Machine-learning estimates for possibly hypothetical materials (not simulated directly)

amorphous Fe₆₄Co₈W₇B₂₁ by ML-r2SCAN (remark: a learned potential made the glass) → formation energy 0.07 eV/atom
amorphous Si₀.₉₅B₀.₀₅O₁.₀₀₈N₀.₆₄₅ by ML-r²SCAN+rVV10 (remark: a learned potential made the glass) → formation energy -2.09 eV/atom
amorphous 89.5SiO₂·6.1Al₂O₃·4.4Y₂O₃ by ML-r²SCAN+rVV10 (remark: a learned potential made the glass) → formation energy -3.05 eV/atom
amorphous 35.1La₂O₃·37.8SiO₂·27WO₃ by ML-r²SCAN+rVV10 (remark: a learned potential made the glass) → formation energy -3.24 eV/atom